A fitted model's guesses for materials that may not exist:

- hexagonal tungsten disulfide in P6₃/mmc, Hf_W defect, at the defect's most favorable μ limit: ML-r²SCAN+rVV10 with HSE06 band edges (remark: further charges may be stable) formation energy with Fermi level in mid gap 1.20 eV
- Ca3Al3NbSi2O14 in P321, Pd on Nb's site, in the growth that favours it most: ML-r²SCAN with HSE06 band edges (remark: further charges may be stable) formation energy with Fermi level in mid gap 0.59 eV
- Cs2Cd2Te3 in I4/m, Ba on Cs's site, in the growth that favours it most: ML-r²SCAN with HSE06 band edges (remark: further charges may be stable) formation energy with Fermi level in mid gap 0.40 eV
- cubic Dy₃Li₃Sb₄ in I4̄3d, Hᵢ defect: an ML model of the study of a defect (r²SCAN, against HSE06's band edges) (remark: further charges may be stable) defect's formation energy in mid-gap, under the growth that favours it 1.35 eV
- MgB7 in Imma, interstitial Li: an ML model of the study of a defect (r²SCAN, against HSE06's band edges) (remark: further charges may be stable) defect's formation energy in mid-gap, under the growth that favours it 0.65 eV
- monoclinic Ba₇Sn(BO₃)₆ in Pc, Sn_Ba defect, at the defect's most favorable μ limit: ML-r²SCAN with HSE06 band edges (remark: further charges may be stable) formation energy with Fermi level in mid gap 0.86 eV
- tetragonal Cd₃BeTe₄ in I4̄2m, Ni_Cd defect, at the defect's most favorable μ limit: ML-r²SCAN+rVV10 with HSE06 band edges (remark: further charges may be stable) formation energy with Fermi level in mid gap 0.83 eV
- TlNdS2 in R-3m, Tb on Nd's site, in the growth that favours it most: ML-r²SCAN+rVV10 with HSE06 band edges (remark: further charges may be stable) formation energy with Fermi level in mid gap -0.02 eV
- tetragonal NaZnP in P4/nmm, Liᵢ defect, at the defect's most favorable μ limit: ML-r²SCAN with HSE06 band edges (remark: further charges may be stable) formation energy with Fermi level in mid gap 1.16 eV
- orthorhombic BaAl₄Te₇ in Pmn2₁, Baᵢ defect, at the defect's most favorable μ limit: ML-r²SCAN with HSE06 band edges (remark: further charges may be stable) formation energy with Fermi level in mid gap 2.78 eV
- monoclinic Cu₂Al₂Se₃S in C2, Mg_Al defect, at the defect's most favorable μ limit: ML-r²SCAN with HSE06 band edges (remark: further charges may be stable) formation energy with Fermi level in mid gap 0.00 eV
- triclinic Bi₇Nb₃O₁₈ in P1, Co_Nb defect, at the defect's most favorable μ limit: ML-r²SCAN with HSE06 band edges (remark: further charges may be stable) formation energy with Fermi level in mid gap 0.29 eV
- AlBO3 in C2/c, interstitial Ru: an ML model of the study of a defect (r²SCAN+rVV10, against HSE06's band edges) (remark: further charges may be stable) defect's formation energy in mid-gap, under the growth that favours it 8.30 eV
- hexagonal magnesium boron nitride in P6₃/mmc, Fᵢ defect: an ML model of the study of a defect (r²SCAN, against HSE06's band edges) (remark: further charges may be stable) defect's formation energy in mid-gap, under the growth that favours it 2.03 eV
- monoclinic Sr₃W₂O₉ in C2/c, v_O defect, at the defect's most favorable μ limit: ML-r²SCAN with HSE06 band edges (remark: further charges may be stable) formation energy with Fermi level in mid gap -1.49 eV
- monoclinic VON in P2₁/c, Niᵢ defect: an ML model of the study of a defect (r²SCAN, against HSE06's band edges) (remark: further charges may be stable) defect's formation energy in mid-gap, under the growth that favours it 1.51 eV
- triclinic ScPSe₃S in P1̄, Cuᵢ defect, at the defect's most favorable μ limit: ML-r²SCAN+rVV10 with HSE06 band edges (remark: further charges may be stable) formation energy with Fermi level in mid gap 0.53 eV
- orthorhombic aluminum antimonate in Cmmm, Mg_Al defect: an ML model of the study of a defect (r²SCAN, against HSE06's band edges, with one trapped carrier's self-interaction removed) (remark: further charges may be stable) defect's formation energy in mid-gap, under the growth that favours it 0.81 eV
- rhombohedral Sr₄RhO₆ in R3̄c, v_Rh defect, at the defect's most favorable μ limit: ML-r²SCAN with HSE06 band edges (remark: further charges may be stable) formation energy with Fermi level in mid gap 2.33 eV
- Cs2Se in Pnma, Co on Se's site: an ML model of the study of a defect (r²SCAN+rVV10, against HSE06's band edges) (remark: further charges may be stable) defect's formation energy in mid-gap, under the growth that favours it 1.83 eV
- triclinic Na₇LiW₄O₁₆ in P1, v_Na defect, at the defect's most favorable μ limit: ML-r²SCAN with HSE06 band edges (remark: further charges may be stable) formation energy with Fermi level in mid gap 0.53 eV
- triclinic CaGe₂B₂O₈ in P1̄, Bᵢ defect, at the defect's most favorable μ limit: ML-r²SCAN with HSE06 band edges (remark: further charges may be stable) formation energy with Fermi level in mid gap 3.00 eV
- ErBiS3 in Pnma, F on S's site, in the growth that favours it most: ML-r²SCAN+rVV10 with HSE06 band edges (remark: further charges may be stable) formation energy with Fermi level in mid gap 0.55 eV
- orthorhombic Mg₇Zn₃F₂₀ in Pmn2₁, v_Zn defect, at the defect's most favorable μ limit: ML-r²SCAN with HSE06 band edges (remark: further charges may be stable) formation energy with Fermi level in mid gap -0.03 eV
- monoclinic yttrium carbodiimide in C2/m, Hᵢ defect, at the defect's most favorable μ limit: ML-r²SCAN with HSE06 band edges (remark: further charges may be stable) formation energy with Fermi level in mid gap 1.13 eV
- orthorhombic CuBSe₂ in Pna2₁, Be_B defect, at the defect's most favorable μ limit: ML-r²SCAN with HSE06 band edges (remark: further charges may be stable) formation energy with Fermi level in mid gap -0.90 eV
- trigonal BaMg₅As₄ in P3̄m1, C_As defect, at the defect's most favorable μ limit: ML-r²SCAN with HSE06 band edges (remark: further charges may be stable) formation energy with Fermi level in mid gap 1.86 eV
- triclinic Sr₃Ga₄O₉ in P1̄, Hᵢ defect: an ML model of the study of a defect (r²SCAN, against HSE06's band edges) (remark: further charges may be stable) defect's formation energy in mid-gap, under the growth that favours it 0.14 eV
- BaSc2S4 in Pnma, K on Ba's site, in the growth that favours it most: ML-r²SCAN+rVV10 with HSE06 band edges (remark: further charges may be stable) formation energy with Fermi level in mid gap -0.23 eV
- tetragonal silver aluminum selenide in I4̄2d, v_Se defect, at the defect's most favorable μ limit: ML-r²SCAN with HSE06 band edges (remark: further charges may be stable) formation energy with Fermi level in mid gap 2.14 eV
- Li2HgSiTe4 in I-42m, Sc on Li's site, in the growth that favours it most: ML-r²SCAN+rVV10 with HSE06 band edges (remark: further charges may be stable) formation energy with Fermi level in mid gap 1.45 eV
- cubic K₄In₄Ge₁₉ in P4̄3n, v_K defect, at the defect's most favorable μ limit: ML-r²SCAN with HSE06 band edges (remark: further charges may be stable) formation energy with Fermi level in mid gap 0.25 eV